ML estimates for materials that may not exist (not simulated directly)

With ML-r²SCAN+rVV10, we obtain for glassy B23Se77 (remark: a learned potential made the glass) a density of 3.8 g/cm³.
Calculations on Rb2Mo3O9(SO3) (P31c) with ML-r²SCAN yield a predicted band gap of 2.6 eV.
Calculations on monolayer PtTe2/VS2 with ML-r²SCAN+rVV10 yield a unrelaxed work of separation of 0.3 J/m².
Calculations on Sr2MnN3 (Cmce) with ML-r²SCAN yield a hole mass of 1.9 m_e.
With ML-HSE06, we obtain for a (010)-oriented surface of Sc4Ga8Po9O9 (P1) (from the bulk band edges) an ionization energy of 4.8 eV.
With ML-r²SCAN+rVV10 with HSE06 band edges, we obtain for Pnma Ni2Si(100) on Ama2 Sr2GeSe4(010) (remark: this method failed a lab check) an electron barrier of 0.9 eV.
Calculations on Li at the Hg position in Mg2HgZnS4 (I-42m) with ML-r²SCAN with HSE06 band edges (remark: further charges may be stable) yield a transition level above valence band (0/-1) of 0.6 eV.
With an ML model of the study of a defect (r²SCAN+rVV10, against HSE06's band edges, with one trapped carrier's self-interaction removed), we obtain for O on Te's site in BeTe (P63mc) (remark: further charges may be stable) a defect's formation energy in mid-gap, under the growth that favours it of 3.0 eV.
Calculations on HfTl2H2IrBr6Cl6 (Pm) with ML-r²SCAN+rVV10 yield a hole mass of 2.6 m_e.
With ML-r²SCAN, we obtain for Lu4Zn3Cd3Te12 (Immm) an energy of formation of -1.0 eV/atom.
With ML-r²SCAN, we obtain for Sr3Pt4Zn2 (C2/m) an energy of formation of -0.8 eV/atom.
With ML-r²SCAN, we obtain for ZrScAs (Cm) a bulk modulus of 107 GPa.
With ML-r²SCAN, we obtain for Li5Pd3 (Cmmm) an energy of formation of -0.4 eV/atom.
Calculations on glassy Si0.56Al0.38Sr0.06OxNy (N/(N+O) = 0.22) with ML-r²SCAN (remark: a learned potential made the glass) yield a predicted gap with tail states of 3.7 eV.
With ML-r²SCAN, we obtain for a (10-12)-oriented surface of ZrTaCo2 (P3m1) a surface energy of 2.4 J/m2.
With ML-r²SCAN, we obtain for a-SiO2/a-HfO2 (oxide layer: 50% Pr + 50% Sr) (remark: a learned potential made the glass; this method failed a lab check; the HfO2 is largely crystalline) a threshold shift of -0.95 V.